Pmmn Cu3Sn(100) on R-3c IrF3(0001) by ML-r2SCAN+rVV10 (remark: this method failed a lab check) → interfacial work of separation 2.10 J/m2
hexagonal MoS<sub>2</sub>(0001)/NaBSe<sub>2</sub>(101) [I-42d] interface by ML-r2SCAN+rVV10 (remark: this method failed a lab check) → interfacial work of separation 0.28 J/m2
tetragonal HfSiO<sub>4</sub>(101)/cubic BAs(110) interface by ML-r2SCAN+rVV10 (remark: this method failed a lab check) → interfacial work of separation 0.68 J/m2
P-4m2 AlInP2(112) [zincblende (110)] on P2/c GdTaO4(001) by ML-r2SCAN+rVV10 (remark: this method failed a lab check) → interfacial work of separation 0.95 J/m2